Machine-learning estimates, not calculations

compound; system; method; remark; result
α-Al2O3; Cu atom occupying an Al site next to a missing Al atom; ML-HSE06; shallow levels aren't counted; energy of the +3/+2 transition below the conduction band bottom 8.05 eV
4H-SiC; nearest-neighbour configuration of Sc at a site normally held by Si and an extra N atom between lattice sites; ML-HSE06; shallow levels aren't counted; -1/-2 level below the conduction band minimum 0.67 eV